Estimates for ideal, clean interfaces

With estimated r²SCAN+rVV10, we obtain for P63/mmc Ta4AlC3(0001) on P4/mmm TaRu(101) a work of separation of 4.84 J/m².
Calculations on Ir (100) deposited on Ru₅Si₃ (110) with estimated r²SCAN+rVV10 yield a work of separation of 5.39 J/m².
Calculations on HfW₂ (111) deposited on Ti₃AlC₂ (0001) with estimated r²SCAN+rVV10 yield a work of separation of 5.66 J/m².
Calculations on ZrSiO₄ (100) deposited on ScAl₃C₃ (0001) with estimated r²SCAN+rVV10 yield a work of separation of 1.79 J/m².